ML-DFT-r2SCAN gives InSnSbO6 (P-31c, no. 163) an effective mass of electrons of 0.222 m0.
ML-DFT-r2SCAN gives Gd2MgHfO6 (P21/c) a shear modulus of elasticity of 86 GPa.